orthorhombic MoO3(100) grown on cubic Si(100)
functional: ML-r²SCAN+rVV10
interface dipole: 1.90 eV